Estimated by a model fitted to DFT

tetragonal PdS (001) on tetragonal FeF$_2$ (110) was studied in ML-r²SCAN+rVV10, where its ideal work of separation equals 0.61 J m⁻².
α-Ti$_2$Se (100) on cubic Ge (111) was studied in ML-r²SCAN+rVV10 (remark: this method failed a lab check: work of separation), where its ideal work of separation equals 2.19 J m⁻².
Within ML-r²SCAN+rVV10, I41/amd Sn(110) on R-3m B6As(10-11) (remark: this method failed a lab check: work of separation) is found to have an ideal work of separation of 2.16 J m⁻².
orthorhombic W$_2$C (010) on cubic PbS (110) was studied in ML-r²SCAN+rVV10 (remark: this method failed a lab check: work of separation), where its ideal work of separation equals 2.05 J m⁻².
Pm-3m ScAl3(110) on I4/mmm Rb2HgO2(101) was studied in ML-r²SCAN+rVV10 (remark: this method failed a lab check: work of separation), where its ideal work of separation equals 0.71 J m⁻².
Within ML-r²SCAN+rVV10, marcasite-type NiSb$_2$ (010) on B2 TbMg (111) is found to have an ideal work of separation of 2.5 J m⁻².
Within ML-r²SCAN+rVV10, A15 Nb$_3$Te (110) on hexagonal Zn (0001) is found to have an ideal work of separation of 3.68 J m⁻².
Within ML-r²SCAN+rVV10, NaTl-type LiGa (111) on pyrochlore Bi$_2$Ru$_2$O$_7$ (111) is found to have an ideal work of separation of 1.88 J m⁻².
Within ML-r²SCAN+rVV10, P4/mmm MnPt(110) on Fm-3m NiSi2(111) is found to have an ideal work of separation of 3.24 J m⁻².
antifluorite Na$_2$Te (111) on orthorhombic CaBr$_2$ (010) was studied in ML-r²SCAN+rVV10, where its ideal work of separation equals 0.2 J m⁻².
F-43m TaRuSb(110) on Pm-3m CsBr(110) was studied in ML-r²SCAN+rVV10, where its ideal work of separation equals 0.82 J m⁻².
Within ML-r²SCAN+rVV10, tetragonal TiSb₂ (110) grown on hexagonal BaNiO₃ (101̄0) (remark: this method failed a lab check: work of separation) is found to have an ideal work of separation of 1.15 J m⁻².
Within ML-r²SCAN+rVV10, marcasite-type CuSe$_2$ (101) on tetragonal CdSiAs$_2$ (101) (remark: this method failed a lab check: work of separation) is found to have an ideal work of separation of 0.47 J m⁻².
Within ML-r²SCAN+rVV10, cubic V$_3$Si (100) on trigonal HfTe$_2$ (0001) is found to have an ideal work of separation of 1.48 J m⁻².
P63/mmc ZrNi3(0001) on R-3m B6O(10-11) was studied in ML-r²SCAN+rVV10 (remark: this method failed a lab check: work of separation), where its ideal work of separation equals 3.92 J m⁻².
P42/mmc PtS(001) on P43212 ZnP2(001) was studied in ML-r²SCAN+rVV10, where its ideal work of separation equals 1.06 J m⁻².
hexagonal Zn (0001) on bcc W (110) was studied in ML-r²SCAN+rVV10, where its ideal work of separation equals 3.1 J m⁻².
Within ML-r²SCAN+rVV10, orthorhombic TiSi (001) on D022 NbGa$_3$ (101) is found to have an ideal work of separation of 3.01 J m⁻².
orthorhombic ScGe (010) on bcc Nb (110) was studied in ML-r²SCAN+rVV10, where its ideal work of separation equals 2.72 J m⁻².
Within ML-r²SCAN+rVV10, fcc Pt (110) on orthorhombic RuAs$_2$ (010) (remark: this method failed a lab check: work of separation) is found to have an ideal work of separation of 2.9 J m⁻².
Within ML-r²SCAN+rVV10, orthorhombic Zr$_3$AlN (010) on fcc Pt (110) is found to have an ideal work of separation of 6.14 J m⁻².
Within ML-r²SCAN+rVV10, Fd-3m LiZn(110) on Fm-3m ScB12(110) is found to have an ideal work of separation of 3.09 J m⁻².
Within ML-r²SCAN+rVV10, L21 Co$_2$FeAl (111) on trigonal NiTe$_2$ (0001) is found to have an ideal work of separation of 2.86 J m⁻².
Within ML-r²SCAN+rVV10, AlB2-type ThNi$_2$ (0001) on rock-salt KI (100) (remark: this method failed a lab check: work of separation) is found to have an ideal work of separation of 0.51 J m⁻².